ML estimates for materials that may not exist (not calculations).

With ML-r2SCAN+rVV10 with HSE06 band edges, we obtain for Sb(0001) on ZrO2(001) (tetragonal zirconia structure) a Schottky barrier height for electrons of 1.4 eV.
Calculations on an Ag(111)/K-terminated KMgF3(001) stack with ML-r2SCAN+rVV10 with HSE06 band edges yield a Schottky barrier height for electrons of 5.5 eV.
Calculations on an Ir(001)/BaO-terminated BaSnO3(001) stack with ML-r2SCAN+rVV10 with HSE06 band edges yield a Schottky barrier height for electrons of 0.0 eV.
With ML-r2SCAN+rVV10 with HSE06 band edges, we obtain for Cu(001) on BP(110) (zinc blende structure) a Schottky barrier height for electrons of 1.3 eV.
With ML-r2SCAN+rVV10 with HSE06 band edges, we obtain for Ta(110) on MgO(001) (rock salt structure) a Schottky barrier height for electrons of 2.7 eV.
With ML-r2SCAN+rVV10 with HSE06 band edges, we obtain for a Ta(110)/β-gallia-structured Ga2O3(100) stack a Schottky barrier height for electrons of 0.2 eV.
With ML-r2SCAN+rVV10 with HSE06 band edges, we obtain for Ag(111) on BeAl2O4(100) (olivine structure) a Schottky barrier height for electrons of 5.4 eV.
With ML-r2SCAN+rVV10 with HSE06 band edges, we obtain for Os(0001) on GeO2(100) (rutile structure) a Schottky barrier height for electrons of 0.8 eV.
With ML-r2SCAN+rVV10 with HSE06 band edges, we obtain for a Zn(0001)/CaF2(111) stack a Schottky barrier height for electrons of 3.7 eV.
Calculations on an Au(001)/CeO2(111) stack with ML-r2SCAN+rVV10 with HSE06 band edges yield a Schottky barrier height for electrons of 1.0 eV.
With ML-r2SCAN+rVV10 with HSE06 band edges, we obtain for a CuAu(101)/WO3(010) stack a Schottky barrier height for electrons of 0.1 eV.
With ML-r2SCAN+rVV10 with HSE06 band edges, we obtain for a K(110)/Sr2TiO4(001) stack a Schottky barrier height for electrons of 0.2 eV.
With ML-r2SCAN+rVV10 with HSE06 band edges, we obtain for a Pt(001)/Li2SiO3(100) stack a Schottky barrier height for electrons of 4.0 eV.
Calculations on Cd(0001) on BaO-ended BaSnO3(001) (cubic perovskite structure) with ML-r2SCAN+rVV10 with HSE06 band edges yield a Schottky barrier height for electrons of -0.1 eV.
With ML-r2SCAN+rVV10 with HSE06 band edges, we obtain for a CuZn(110)/baddeleyite-structured ZrO2(111) stack a Schottky barrier height for electrons of 1.3 eV.
With ML-r2SCAN+rVV10 with HSE06 band edges, we obtain for a Pt3Sn(111)/AlF3(10−10) stack a Schottky barrier height for electrons of 2.7 eV.
With ML-r2SCAN+rVV10 with HSE06 band edges, we obtain for a Zn(0001)/α-cristobalite-structured SiO2(111) stack a Schottky barrier height for electrons of 4.7 eV.
With ML-r2SCAN+rVV10 with HSE06 band edges, we obtain for a Sn(100)/corundum-structured Ga2O3(01−12) stack a Schottky barrier height for electrons of 0.9 eV.
Calculations on Zr(0001) on C(110) (diamond structure) with ML-r2SCAN+rVV10 with HSE06 band edges yield a Schottky barrier height for electrons of 4.2 eV.
Calculations on a Ce(001)/PbF2(111) stack with ML-r2SCAN+rVV10 with HSE06 band edges yield a Schottky barrier height for electrons of 1.6 eV.
With ML-r2SCAN+rVV10 with HSE06 band edges, we obtain for a Cd(0001)/WO3(−101) stack a Schottky barrier height for electrons of 0.1 eV.
With ML-r2SCAN+rVV10 with HSE06 band edges, we obtain for a Cu3Au(111)/KBr(110) stack a Schottky barrier height for electrons of 2.5 eV.
Calculations on Ga(010) on La2SiO5(−101) (X1 oxyorthosilicate structure) with ML-r2SCAN+rVV10 with HSE06 band edges yield a Schottky barrier height for electrons of 2.6 eV.
Calculations on a Ga(010)/LaOBr(001) stack with ML-r2SCAN+rVV10 with HSE06 band edges yield a Schottky barrier height for electrons of 1.9 eV.
With ML-r2SCAN+rVV10 with HSE06 band edges, we obtain for Fe(110) on HfO2(110) (polar orthorhombic hafnia structure) a Schottky barrier height for electrons of 2.4 eV.
Calculations on a Re(0001)/CaTiO3(001) stack with ML-r2SCAN+rVV10 with HSE06 band edges yield a Schottky barrier height for electrons of 0.2 eV.
Calculations on a Pd(001)/Li-terminated LiAlO2(101) stack with ML-r2SCAN+rVV10 with HSE06 band edges yield a Schottky barrier height for electrons of 3.2 eV.
With ML-r2SCAN+rVV10 with HSE06 band edges, we obtain for a CuZn(110)/Ta2O5(100) stack a Schottky barrier height for electrons of 0.6 eV.
With ML-r2SCAN+rVV10 with HSE06 band edges, we obtain for a Ba(110)/Y2O3(110) stack a Schottky barrier height for electrons of 1.1 eV.
Calculations on a Cd(0001)/SrHfO3(001) stack with ML-r2SCAN+rVV10 with HSE06 band edges yield a Schottky barrier height for electrons of 2.0 eV.
Calculations on a Ni(001)/KBr(001) stack with ML-r2SCAN+rVV10 with HSE06 band edges yield a Schottky barrier height for electrons of 1.9 eV.
With ML-r2SCAN+rVV10 with HSE06 band edges, we obtain for an Os(0001)/NaCl(001) stack a Schottky barrier height for electrons of 3.3 eV.